Estimates for ideal, clean interfaces

ScSe (100)/tetragonal ZrO2 (100) stack by surrogate r2SCAN+rVV10 (remark: this method failed a lab check: work of separation) → work of separation (WoS) 0.98 J/m^2
NbO (100)/BaHCl (001) stack by surrogate r2SCAN+rVV10 (remark: this method failed a lab check: work of separation) → work of separation (WoS) 1.06 J/m^2